Q: What does ML-r2SCAN give for BePt2Ti3 (P4/mmm)?
A: The shear modulus is 70 GPa.

Q: What does ML-PBEsol give for Na2MgUSe4 (P2/m)?
A: The shear modulus is 24.7 GPa.

Q: What does ML-r2SCAN give for Ir8AlTi6Sc (P-1)?
A: The shear modulus is 102 GPa.

Task: estimate the ML-r2SCAN result for Lu5SbTe5 (C2/m).
Answer: shear modulus 35.0 GPa

Task: estimate the ML-r²SCAN+U+rVV10 result for CrYF6 (Fm-3m).
Answer: shear modulus 39.4 GPa

Task: estimate the ML-r²SCAN+rVV10 result for SnPtDy (P-62m).
Answer: shear modulus 60 GPa

Q: What does ML-r2SCAN give for Ga2VTi3 (Cmmm)?
A: The shear modulus is 63 GPa.

Q: What does ML-PBEsol give for Ti3O (P6222)?
A: The shear modulus is 82 GPa.